Estimated by a model fitted to DFT

rhombohedral CdCl₂(0001) grown on cubic Li₂Te(111) by ML-estimated r²SCAN+rVV10 => separation work 0.19 J m⁻²
Pm-3m Sc3InN(110) on P42/ncm AuI(001) by ML-estimated r²SCAN+rVV10 (remark: this method failed a lab check: work of separation) => separation work 1.85 J m⁻²
tetragonal BaTe₃(100) grown on orthorhombic GeSe(100) by ML-estimated r²SCAN+rVV10 => separation work 0.24 J m⁻²
Cd(0001) on B2O3(01−11) (trigonal boria structure) by ML-estimated r²SCAN+rVV10 (remark: this method failed a lab check: a work of adhesion's change between two substrates) => ideal work of separation (W_sep) 0.25 J m⁻²
Fm-3m TiN(100) on Fm-3m AgCl(100) by ML-estimated r²SCAN+rVV10 (remark: this method failed a lab check: work of separation) => separation work 1.01 J m⁻²
tetragonal MgF₂(100) grown on tetragonal SrHBr(001) by ML-estimated r²SCAN+rVV10 => separation work 0.21 J m⁻²
cubic YB₆(111) grown on cubic SrHg(111) by ML-estimated r²SCAN+rVV10 => separation work 1.52 J m⁻²
Pm-3m TiRe(100) on I41md NbAs(001) by ML-estimated r²SCAN+rVV10 => separation work 5.07 J m⁻²
Pn-3m Cu2O(111) on 4H SiC(0001)A by ML-estimated r²SCAN+rVV10 => separation work 2.96 J m⁻²
Cu(111) on LaPO₄(001) by ML-estimated r²SCAN+rVV10 (remark: this method failed a lab check: a work of adhesion's change between two substrates) => ideal work of separation (W_sep) 0.71 J m⁻²
P63/mmc Cd(10-11) on P6/mmm BaAg5(11-21) by ML-estimated r²SCAN+rVV10 => separation work 1.73 J m⁻²
Fm-3m SrSe(100) on I4/mcm KN3(001) by ML-estimated r²SCAN+rVV10 => separation work 0.42 J m⁻²